Values estimated by a neural network for known or invented materials (not calculations):

formula, symmetry, functional, ΔHf [eV/atom]
barium rhodium oxide Ba2RhO, "Cmcm, no. 63", ML-r2SCAN+rVV10, -1.44
ScSbO4, "P2/c, no. 13", ML-r2SCANh, -2.57
Rh-Ir compound Rh3Ir13, "Amm2, no. 38", ML-DFT (r2SCAN), 0.00
SrCu3Ag, R-3m, ML-DFT (r2SCAN), -0.02
VAl26B27, F-43m, ML-DFT (r2SCAN), -0.11
nickel gallium aluminum sulfide Ni2GaAlS5, "Cm, no. 8", ML-r2SCAN+rVV10, -0.78
Cu-Ag-Au compound Cu5AgAu4, "P4/mmm, no. 123", ML-DFT (PBEsol), -0.03
Na3Sc8W3S16, R3m, ML-DFT (PBEsol), -1.56
scandium titanium antimonide ScTiSb, "P4/nmm, no. 129", ML-r2SCAN+rVV10, -0.83
gadolinium cobalt gold boride GdCo3AuB, "P6/mmm, no. 191", ML-DFT (r2SCAN), -0.26
SrY2Si2S8, "Cc, no. 9", ML-DFT (r2SCAN), -1.69
MnSc16Ge7Se32, P-43m, ML-HSEsol, -1.42
calcium indium tin oxide Ca6In4Sn5O10, "I4/mmm, no. 139", ML-DFT (r2SCAN), -2.02
CeCo4B4-type HoRh4B4, -, ML-DFT (r2SCAN), -0.64
AlCuB2SO4, P-1, ML-DFT (r2SCAN), -2.17
Hf-Nb-Pd compound Hf2NbPd, "P4/mmm, no. 123", ML-DFT (r2SCAN), -0.34